Machine-learning estimates, not calculations

According to surrogate r²SCAN+rVV10, Re(0001) on Ca-ended CaTiO3(010) (orthorhombic perovskite structure) (remark: this method failed a lab check: a work of adhesion's change between two substrates) has an interfacial work of separation of 1.19 J m⁻².

At the surrogate r²SCAN+rVV10 level, the LaAlO$_{3}$(11$\bar{2}$0) (rhombohedral perovskite structure)–Pb(001) interface (remark: this method failed a lab check: a work of adhesion's change between two substrates) shows an interfacial work of separation of 0.45 J m⁻².

According to surrogate r²SCAN+rVV10, InP(110) covered by LaRh(001) (remark: this method failed a lab check: work of separation) has an interfacial work of separation of 2.07 J m⁻².

According to surrogate r²SCAN+rVV10, Mg(0001) covered by ZrMo$_{2}$(111) has an interfacial work of separation of 3.24 J m⁻².

According to surrogate r²SCAN+rVV10, P63/mcm Zr5Si3(10-10) on Pnma LaGaO3(100) (remark: this method failed a lab check: work of separation) has an interfacial work of separation of 2.99 J m⁻².

At the surrogate r²SCAN+rVV10 level, BaO(100) covered by YMg(100) (remark: this method failed a lab check: work of separation) shows an interfacial work of separation of 1.75 J m⁻².

According to surrogate r²SCAN+rVV10, Mg(0001) covered by MgCu$_{2}$(110) has an interfacial work of separation of 2.14 J m⁻².

At the surrogate r²SCAN+rVV10 level, the Sn-terminated Ti$_{2}$SnC(0001) (211 MAX structure)–RuAl(110) interface (remark: this method has passed no lab check, and failed one on pairs that react) shows an interfacial work of separation of 3.05 J m⁻².

According to surrogate r²SCAN+rVV10, Bi$_{12}$GeO$_{20}$(110) covered by NiAs(10$\bar{1}$0) (remark: this method failed a lab check: work of separation) has an interfacial work of separation of 0.62 J m⁻².

At the surrogate r²SCAN+rVV10 level, La$_{2}$TiO$_{5}$(001) covered by ScPtSb(110) shows an interfacial work of separation of 1.48 J m⁻².

According to surrogate r²SCAN+rVV10, Sr$_{4}$P$_{2}$O(101) covered by CuAu(101) (remark: this method failed a lab check: work of separation) has an interfacial work of separation of 1.43 J m⁻².

At the surrogate r²SCAN+rVV10 level, SrS$_{2}$(001) covered by TiRu(100) (remark: this method failed a lab check: work of separation) shows an interfacial work of separation of 3.24 J m⁻².